# Estimates from a network trained on simulations for materials that may not exist (not calculations)

## Ni3Sn4 contact on 4H-SiC(0001)
ML-r2SCAN with HSE06 band edges results
remark: this method failed a lab check
Schottky barrier height for electrons: 1.4 eV

## Zr5Pb3 contact on c-BN(001)
ML-r2SCAN with HSE06 band edges results
remark: this method failed a lab check
Schottky barrier height for electrons: 3.0 eV

## VB contact on Si(001)
ML-r2SCAN with HSE06 band edges results
remark: this method failed a lab check
Schottky barrier height for electrons: 0.5 eV

## Hf3Rh5 contact on Ge(111)
ML-r2SCAN with HSE06 band edges results
remark: this method failed a lab check
Schottky barrier height for electrons: 0.6 eV

## Pt3Te4 contact on InAlAs2(001)
ML-r2SCAN with HSE06 band edges results
remark: this method failed a lab check
Schottky barrier height for electrons: 0.8 eV

## MoNi3 contact on CdZnTe2(001)
ML-r2SCAN with HSE06 band edges results
remark: this method failed a lab check
Schottky barrier height for electrons: 0.9 eV

## Zn contact on AlGaN2(10-10)
ML-r2SCAN with HSE06 band edges results
remark: this method failed a lab check
Schottky barrier height for electrons: 1.9 eV

## TiAl2 contact on CdSe(000-1)
ML-r2SCAN with HSE06 band edges results
remark: this method failed a lab check
Schottky barrier height for electrons: 0.1 eV